In place of calculations or measurements, all entries below give a machine-learned model's estimate of what the named method would yield. Some random noise has been added.

Our estimated DFT-HSE06 estimate of the complex binding energy (neutral defects, isolated defects minus complex) for As on Si's site next to interstitial Hf in diamond cubic Si (Fd-3m) is about 0.46 eV.
System: a complex of one vacancy and two In and one As on adjoining lattice sites in diamond cubic silicon; functional: estimated DFT-HSE06; vacancy-dopant cluster binding energy (amount by which the neutral cluster lies below all its isolated neutral parts): 4.9 eV.
[estimated DFT-HSE06] The pair binding energy (> 0 is attractive) for neutral defects for a nearest-neighbor Na(i)–Hf(i) pair in α-germanium is about 0.8 eV.
With exchange and correlation described by estimated DFT-HSE06, the binding energy E$_{b}$ (neutral pair from neutral constituents, positive means attraction) for a pair made of an O interstitial and a Cr dopant on an Al site (O$_\text{i}$–Cr$_\text{Al}$) in corundum (aluminium oxide) is about 1.67 eV.
Evaluating the binding energy of the complex (neutral defects, energy released on pairing) for a Fe substitutional neighboring a Sb substitutional in Si with estimated DFT-HSE06 gives about 1.54 eV.
For a W substitutional on Ge adjacent to an O vacancy in quartz-type GeO2, we find the estimated DFT-HSE06 complex binding energy (neutral defects, energy cost of separating the pair) to be 1.3 eV.
Estimated interfacial work of separation (both surfaces relaxed, impurity retained by the one that binds it more strongly) for the CuAu(101)/TiSi$_2$(111) (C54 structure) interface with 0.20 ML of Mg (remark: this method has passed no lab check, and failed one on pairs that react) (estimated r2SCAN+rVV10): 2.0 J/m^2.
Question: For substitutional vanadium paired with substitutional Mg in germanium, what is the E_bind (energy cost of separating the pair) for neutral defects in estimated DFT-HSE06? Answer: 1.50 eV.
